## ZnNi9Mo2 (P4/mmm), neutral Mo vacancy (V_Mo), Mo-rich
ML-r²SCAN results
energy of formation: 0.27 eV

## ErMoO4Br (C2/m), interstitial O
ML-HSE06 results
remark: further charges may be stable; 4f levels left out
E(0/1+) - E_VBM: 0.47 eV

## RuAl(110)/fluorite-structured SrF2(111) interface
ML-r2SCAN+rVV10 results
remark: this method failed a lab check
W_sep: 0.50 J m-2

## Sn3NiVY3La6 (0001) surface (R3m)
ML-r²SCAN results
work function: 2.67 eV

## glassy Hf-Lu-Si-O-N (cation ratio Hf:Lu:Si = 48:39:13, N/(N+O) = 0.47)
ML-r2SCAN+rVV10 results
remark: a learned potential made the glass
density: 9.10 g/cm³

## In0.5625Al0.125Ga0.3125P–Si0.875Sn0.125 heterointerface grown on GaAs(110)
ML-HSE06 + spin-orbit coupling results
remark: this method failed a lab check
valence-band offset (In0.5625Al0.125Ga0.3125P minus Si0.875Sn0.125): -0.58 eV

## Fe3HfB (2 2 1) surface (Pm-3m)
ML-r²SCAN results
work function: 4.22 eV

## TlZn2KSb2 (P-3m1)
ML-HSE06 + spin-orbit coupling results
average electron effective mass: 0.235 mₑ

## YNiSb (F-43m), W on Sb's site
ML-HSE06 results
remark: further charges may be stable
E(0/1+) - E_VBM: 0.09 eV

## KBaYMoO6 (P63mc)
ML-r²SCAN results
estimated bandgap energy: 2.44 eV

## glassy SiMgAlOx (Si:Mg:Al = 61:24:15)
an ML model of a learned potential results
density: 2.43 g/cm³

## GaNa3P2 (Ibam)
ML-HSEsol results
optical dielectric constant: 6.33

## monolayer MoSSe (Se side down)/Ta2Se
ML-r2SCAN+rVV10 results
ideal work of separation (unrelaxed): 0.34 J m-2

## Si3In2Sn5 (10-14) surface (R-3m)
ML-RPBE results
RPBE adsorption energy of H: -0.13 eV

## amorphous Sn51In24Ga17Zn8 oxide
ML-r2SCAN+rVV10 results
remark: a learned potential made the glass
modulus of elasticity in tension: 121 GPa

## ZnHgAsF (P4/nmm)
ML-G0W0 with spin-orbit coupling results
estimated bandgap energy: 0.65 eV

## glassy Si–C–N–O (33 at.% Si, 35 at.% C, 20 at.% N and 12 at.% O, 2.655 g/cc)
ML-r2SCAN+rVV10 results
remark: a learned potential made the glass
formation energy: -0.59 eV/atom

## La2Si2O7(011) (P21/c)/Al2O3(01-12) (R-3c) heterostructure
ML-r2SCAN+rVV10 with HSE06 band edges results
valence-band offset (La2Si2O7 minus Al2O3): 0.22 eV

## Hg3RbCl7 (C2/m)
ML-r2SCAN+rVV10 results
estimated bandgap energy: 2.72 eV

## SrCaMgTe3 (Cmcm)
ML-r2SCAN+rVV10 results
average electron effective mass: 0.45 mₑ

## monolayer antimonene/Cu(100)
ML-r2SCAN+rVV10 results
ideal work of separation (unrelaxed): 1.25 J m-2

## C27H27NO4 (P1)
ML-r2SCAN+rVV10, averaged at 300 K results
direction-averaged hole mass: 13.3 mₑ

## Ge8Te7S (R3m), neutral S vacancy, S-rich
ML-r2SCAN+rVV10 results
energy of formation: 2.13 eV

## Ag(111)/cubic perovskite-structured KMgF3(110) interface
ML-r2SCAN+rVV10 with HSE06 band edges results
Schottky barrier Φ_n: 3.50 eV